Estimates, from a fitted model

For each compound: ML-estimated total thermal conductivity [W/m·K]; ML-estimated bulk modulus [GPa]; ML-estimated volume per atom [Å³]; ML-estimated enthalpy of formation [eV/atom]; ML-estimated θ_D [K]
Ga2Mg3Cs6P6: 1.25 23.9 31 -0.69 200
HTaO3: 5.2 152 9.8 -2.47 491
CdCsCeS3: 0.99 28.1 30 -1.73 192
KCaF3 (potassium calcium trifluoride): 4.44 50 16.8 -3.74 419
Cu6Ge2K6Pd9S20: 1.13 37.4 22 -0.67 230
SnCu3P7: 3.26 79 17.9 -0.16 387
ZnInCa: 30.4 46.9 24 -0.41 265
AgAlRbKS3: 0.58 24.7 27 -1.25 212
LuH2Se2Cl: 1.84 23.9 21 -1.14 181
Sc5Sr10KSe2S16: 1.51 57 24 -2.31 310
CuSbYb: 2.59 65 22 -0.71 236
ZrV14Te11: 2.98 57 20 -0.50 264
Cs1.83Rb0.17SnCu3F12: 1.37 28.5 16.5 -2.41 244
Fm-3m K0.3Ag0.7Cl: 0.468 27.3 25 -1.12 161
CuCr1.06Sn0.94S4: 1.31 78 18.7 -0.67 309
Cr3TlF10: 1.33 49.0 13.3 -2.83 348